Machine-learning estimates, not calculations

[ML-estimated r2SCAN+rVV10] CsCl-type NdCd (110)/fcc Au (111): work of separation W_sep = 2.77 J/m2
[ML-estimated r2SCAN+rVV10] hexagonal Nb₂GaC (0001)/orthorhombic ScAlN₂ (010) [wurtzite (10-10)] (remark: this method failed a lab check: work of separation): work of separation W_sep = 2.54 J/m2
[ML-estimated r2SCAN+rVV10] trigonal Sc₂C (0001)/rock-salt LiF (100) (remark: this method failed a lab check: work of separation): work of separation W_sep = 0.59 J/m2
[ML-estimated r2SCAN+rVV10] P63/mmc MoTe2(0001) on Pnma GeS(100): work of separation W_sep = 0.34 J/m2
[ML-estimated r2SCAN+rVV10] orthorhombic ZnSb (001)/orthorhombic AlGaN₂ (010) [wurtzite (10-10)]: work of separation W_sep = 1.05 J/m2
[ML-estimated r2SCAN+rVV10] fcc Ag (111)/CrB-type NiB (010): work of separation W_sep = 2.24 J/m2
[ML-estimated r2SCAN+rVV10] hexagonal PtSn (101̄0)/Heusler Co₂MnGe (110): work of separation W_sep = 2.57 J/m2
[ML-estimated r2SCAN+rVV10] P63/mcm Hf5Ge3(10-10) on Pnma GdScO3(100) (remark: this method failed a lab check: work of separation): work of separation W_sep = 2.69 J/m2
[ML-estimated r2SCAN+rVV10] cubic TiN (100)/cubic LaN (100) (remark: this method failed a lab check: work of separation): work of separation W_sep = 1.18 J/m2
[ML-estimated r2SCAN+rVV10] P42/mmc PtS(101) on Fm-3m RbI(110): work of separation W_sep = 0.68 J/m2
[ML-estimated r2SCAN+rVV10] Fm-3m YP(100) on P63/mmc Ti3AlC2(0001): work of separation W_sep = 2.54 J/m2
[ML-estimated r2SCAN+rVV10] η′-Cu₆Sn₅ (100)/cubic YZn (110): work of separation W_sep = 2.4 J/m2